crystal	theory	remark	ideal work of separation [J/m2]
LaCuOS (102)/TiSi$_2$ (111) (Fddd)	ML-r²SCAN+rVV10	this method failed a lab check	1.13
P42/mnm RuO2(100) on Fd-3m SrPd2(100), fit 2	ML-r²SCAN+rVV10	this method failed a lab check	2.44
PtIn$_2$ (111)/AlP (100)	ML-r²SCAN+rVV10	this method failed a lab check	1.50
P63/mmc WSe2(0001) on P6422 TaSi2(10-10)	ML-r²SCAN+rVV10	this method failed a lab check	0.91
NbAs$_2$ (10$\bar{1}$)/As$_2$Se$_3$ (010)	ML-r²SCAN+rVV10	this method failed a lab check	0.37
NbAs (101)/CuSe$_2$ (101)	ML-r²SCAN+rVV10	this method failed a lab check	2.21
MgCl$_2$ (0001)/ZnP$_2$ (001)	ML-r²SCAN+rVV10	this method failed a lab check	0.21
SrMg$_2$Sb$_2$ (0001)/PtSb (10$\bar{1}$0)	ML-r²SCAN+rVV10	this method failed a lab check	0.92
TiN (100)/MgGeN$_2$ (010)	ML-r²SCAN+rVV10	this method failed a lab check	1.57
Ta$_4$AlC$_3$ (0001)/AlN (10$\bar{1}$0)	ML-r²SCAN+rVV10	this method failed a lab check	2.87
CdSiAs$_2$ (101)/FeLa$_2$O$_4$ (111) (Fd$\bar{3}$m)	ML-r²SCAN+rVV10	this method failed a lab check	1.01
BeO (0001)A/Sb$_2$Te$_3$ (0001)	ML-r²SCAN+rVV10	this method failed a lab check	0.39
TiN (100)/CuInS$_2$ (110), lattice match 2	ML-r²SCAN+rVV10	this method failed a lab check	0.94
LaRh (010)/CoSi$_2$ (111)	ML-r²SCAN+rVV10	this method failed a lab check	2.58
NiAl (110)/TiRe (111)	ML-r²SCAN+rVV10	this method failed a lab check	4.16
CdTe (111)B/Bi$_2$GeTe$_4$ (0001)	ML-r²SCAN+rVV10	this method failed a lab check	0.31
GdTaO$_4$ (010)/trigonal Si$_3$N$_4$ (10$\bar{1}$0)	ML-r²SCAN+rVV10	this method failed a lab check	1.97
Ti$_2$AlN (0001)/Te (10$\bar{1}$0)	ML-r²SCAN+rVV10	this method failed a lab check	3.53
ZnIn$_2$Se$_4$ (100)/SrO (100), lattice match 2	ML-r²SCAN+rVV10	this method failed a lab check	0.28
P6/mmm VB2(10-11) on P6/mmm YSi2(10-10)	ML-r²SCAN+rVV10	this method failed a lab check	2.33
NaMgF$_3$ (101)/Pt$_4$Al$_3$ (001) (Pnma)	ML-r²SCAN+rVV10	this method failed a lab check	1.04
tetragonal MoO$_2$ (100)/TbTe (100)	ML-r²SCAN+rVV10	this method failed a lab check	1.89
P4/mbm Ta3B2(110) on P63mc InN(11-20)	ML-r²SCAN+rVV10	this method failed a lab check	3.74
PbTe (100)/Na$_2$S (111)	ML-r²SCAN+rVV10	this method failed a lab check	0.38
Hf$_3$AlN (010)/Mo$_2$C (101)	ML-r²SCAN+rVV10	this method failed a lab check	5.03
Pnma Bi2S3(100) on Fd-3m CoAl2O4(110)	ML-r²SCAN+rVV10	this method failed a lab check	0.69
hexagonal GaN (10$\bar{1}$0)/WB (001)	ML-r²SCAN+rVV10	this method failed a lab check	2.45
NaI (100)/SnO$_2$ (110)	ML-r²SCAN+rVV10	this method failed a lab check	0.63
Cmcm CrB(021) on Fm-3m NdS(100)	ML-r²SCAN+rVV10	this method failed a lab check	2.32
Pd (111)/Li$_3$P (0001)	ML-r²SCAN+rVV10	this method failed a lab check	1.85
CaWO$_4$ (001)/PbS (100)	ML-r²SCAN+rVV10	this method failed a lab check	0.46
Ba$_2$ZnAs$_2$ (010)/SrMg$_2$Bi$_2$ (0001)	ML-r²SCAN+rVV10	this method failed a lab check	0.75